Machine-learning estimates, not calculations

## 2H-WSe2 in P63/mmc, nearest-neighbor pair of a P_W substitution and arsenic in place of one tungsten atom
ML-predicted HSE06 results
binding energy with pair and constituents neutral: 0.45 eV

## HfZrO4 in Pc, Sr_Zr-Zn_Hf pair, an ordered alloy
ML-predicted HSE06 results
stabilization energy of the pair in Sr_Zr(0) + Zn_Hf(0) → Sr_Zr–Zn_Hf(0): 1.44 eV

## monoclinic HfO2 in P21/c, Nb_Hf-Ti_Hf pair
surrogate HSE06 results
remark: shallow levels aren't counted
transition level above valence band (+1/0): 3.48 eV

## 2H-MoS2 in P63/mmc, nearest-neighbor pair of an extra, interstitial Na atom and Re in place of one Mo atom
ML-estimated HSE06 results
remark: shallow levels aren't counted
transition level above valence band (+1/0): 1.38 eV

## hexagonal GaN, substitutional scandium on the gallium sublattice paired with yttrium in place of one gallium atom
estimated HSE06 results
energy lowering upon pairing, Sc_Ga(0) + Y_Ga(0) → Sc_Ga–Y_Ga(0): 0 eV

## w-AlN, P on N's site next to Sr on Al's site
surrogate HSE06 results
remark: shallow levels aren't counted
+1/0 charge-state transition energy above the VBM: 1.71 eV

## diamond cubic Si in Fd-3m, Pt_Si-Cu_i complex
ML-predicted HSE06 results
remark: shallow levels aren't counted
ε(0/-1) above the valence band maximum: 0.84 eV

## tetragonal SrTiO3 in I4/mcm, complex of an In_Sr substitution and a Re_Ti substitution
ML-estimated HSE06 results
remark: shallow levels aren't counted
energy of the +2/+1 transition above the valence band top: 2.87 eV

## TiO2 in P42/mnm, interstitial Ag atom with charge +3, rutile
ML-predicted r2SCAN results
rate-limiting migration barrier: 0.66 eV

## zinc-blende InP, S_P substitution paired with an extra, interstitial manganese atom
ML-estimated HSE06 results
remark: shallow levels aren't counted
ε(+1/0) − E_V: 1.32 eV

## C in Fd-3m, interstitial Sc [+3], diamond-cubic
ML-estimated HSE06 results
activation energy for migration: 2.4 eV

## c-In2O3, single P atom replacing O adjacent to an extra F atom between lattice sites
surrogate HSE06 results
binding energy for all-neutral constituents: 2.09 eV